Surrogate-model predictions

compound & symmetry & system & functional & result \\
\hline
theta-Al2O3 & - & pair made of vanadium in an interstitial position and Ta incorporated on the Al sublattice & ML-HSE & binding energy Eb (Ta_Al^{2+} + vanadium_i^{2+} ⇌ (Ta_Al–vanadium_i)^{4+}, > 0 is attractive) -1.66 eV \\
alpha-quartz SiO2 & P3221 & K_i defect adjacent to the O monovacancy & ML-estimated HSE06 & energy lowering upon pairing, v_O(0) + K_i(+1) → v_O–K_i(+1) 0.15 eV \\
MgO & Fm-3m & single Cu interstitial paired with substitutional P on the Mg site at nearest-neighbour distance & estimated HSE06 & fixed-charge binding energy (q = -3) 2.58 eV \\
monoclinic ZrO2 & - & Mg on the Zr site next to Re in place of one Zr atom & ML-estimated HSE06 & binding energy of the pair in charge state +3 0.3 eV \\
quartz-type GeO2 & - & interstitial Li atom with Al occupying one Ge site as its nearest neighbour & ML-estimated HSE06 & binding energy (positive if they attract) (Fermi level at the conduction band's bottom) 0.14 eV \\
bixbyite In2O3 & - & interstitial Mn with one Ga atom in place of a host In atom as its nearest neighbour & ML-estimated HSE06 & pair binding energy at total charge +4 0.55 eV \\
rutile TiO2 & - & Cl atom occupying an O site paired with a H interstitial & surrogate HSE06 & complex binding energy for total charge +2 0.05 eV \\
Si-I & - & Al_Si-V_Si complex & estimated HSE06 & Fermi-level-dependent binding energy at the valence band's top 1.73 eV \\